Estimated by a model fitted to DFT

compound; system; functional; binding energy of the -1 complex [eV]
ZB InP; Ga_In-Mg_In pair; ML-estimated HSE06; -0.01